* HfMn4Ge3Pt6 in P63/mmc: ML-r²SCAN modulus of elasticity in shear 53 GPa
* tetragonal LaPdGa3 in P4mm: ML-r²SCAN+rVV10 modulus of elasticity in shear 39.7 GPa
* orthorhombic RbCuMgSe2 in Amm2: ML-r²SCAN+rVV10 modulus of elasticity in shear 12.6 GPa
* triclinic K5Sn2O8 in P1: ML-r²SCAN modulus of elasticity in shear 13.5 GPa
* tetragonal LiMnFe10B4W4 in P4/mbm: ML-r²SCAN modulus of elasticity in shear 122 GPa
* BaZn2B3As2N3 in P321: ML-r²SCAN modulus of elasticity in shear 44.3 GPa
* cubic MnYF3 in P2_13: ML-r²SCAN+U modulus of elasticity in shear 22.4 GPa
* LaRu2BP in I4mm: ML-r²SCAN modulus of elasticity in shear 76 GPa